## C6H14O2S2 (P-1)
ML-r²SCAN results
electronic permittivity: 2.6